Estimated by a model fitted to DFT

ML-HSE06 predicts that a single W atom replacing Ga next to substitutional P on the N site in wurtzite GaN (remark: shallow levels aren't counted) has a transition level above valence band (+2/+1) of 1.8 eV.
surrogate r2SCAN predicts that the 0 state of F(C) diffusing via V(C) in 4H-SiC has a long-range migration barrier of 3.82 eV.
ML-estimated HSE06 predicts that substitutional germanium on the gallium sublattice paired with a sulfur atom occupying an arsenic site in zinc-blende GaAs (space group F-43m) has a binding energy evaluated at the conduction band's bottom of 0.26 eV.
ML-HSE06 predicts that a Si interstitial adjacent to interstitial vanadium in zinc-blende Si₀.₅Ge₀.₅ (space group F-43m) (ordered arrangement of the alloy atoms) has a pairing energy ((Siᵢ–vanadiumᵢ)•• formed from Siᵢ• + vanadiumᵢ•, positive means attraction) of 0.85 eV.
ML-HSE06 gives Ba on the Zr sublattice immediately neighbouring a single Hf vacancy in Hf0.5Zr0.5O2 in hafnia's polar orthorhombic form, with Hf and Zr in alternate (001) planes (remark: shallow levels aren't counted) an energy of the 0/-1 transition above the valence band top of 1.57 eV.
surrogate r2SCAN gives Ti in interstitial configuration in the +1 charge state in monoclinic ZrO2 a hopping barrier for long-range diffusion of 2.66 eV.
ML-HSE06 gives the Be_Hf-In_Hf complex in polar orthorhombic HfO2 a binding energy in the neutral charge state of 1.26 eV.
ML-estimated r2SCAN gives interstitial P diffusion in AlAs (space group F-43m) (zinc-blende, charge -1) a hopping barrier for long-range diffusion of 0.94 eV.